1. Na$_{3}$CuMnO$_{6}$ (space group No. 15): ML-r²SCAN+U and HSE06 static dielectric constant ε$_{0}$ 10
2. BeGa$_{2}$HfN$_{4}$ (space group No. 7): ML-r²SCAN static dielectric constant ε$_{0}$ 12
3. Mg4CdS5 (space group R3m): ML-r²SCAN and r²SCAN+rVV10 static dielectric constant ε$_{0}$ 7
4. magnesium triflate (space group No. 2): ML-r²SCAN and r²SCAN+rVV10 static dielectric constant ε$_{0}$ 3.6
5. ZnBe$_{3}$P$_{2}$N$_{6}$ (space group No. 1): ML-r²SCAN static dielectric constant ε$_{0}$ 9
6. cadmium orthoborate (space group No. 167): ML-r²SCAN and r²SCAN+rVV10 static dielectric constant ε$_{0}$ 10
7. rubidium hydride (space group No. 63): ML-r²SCAN and r²SCAN+rVV10 static dielectric constant ε$_{0}$ 7
8. CaYON (space group No. 123): ML-r²SCAN, with HSE06's ε∞ static dielectric constant ε$_{0}$ 48
9. AgInSiSe$_{4}$ (space group No. 82): ML-r²SCAN and HSE06 static dielectric constant ε$_{0}$ 9
10. Ba$_{2}$Sr(O$_{2}$)$_{3}$ (space group No. 12): ML-r²SCAN static dielectric constant ε$_{0}$ 17
11. ordered Hg$_{0.2}$Cd$_{0.8}$Se (space group No. 160): ML-r²SCAN and r²SCAN+rVV10 static dielectric constant ε$_{0}$ 12
12. Mg2GeP22Au6 (space group Pnn2): ML-r²SCAN static dielectric constant ε$_{0}$ 15